Estimated by a model fitted to DFT

Si2N2O (space group Cmc21, no. 36), Cl_{O}-F_{O} pair by ML-HSE06 → Eb (energy cost of separating the pair) for Cl_{O}⁻¹ + F_{O}⁻¹ → (Cl_{O}-F_{O})⁻² -0.01 eV